Surrogate-model predictions

{"compound": "monoclinic HfO2", "system": "Cd_Hf-Nb_Hf pair", "method": "estimated HSE06", "remark": "shallow levels aren't counted", "thermodynamic -1/-2 level above the valence band [eV]": 4.27}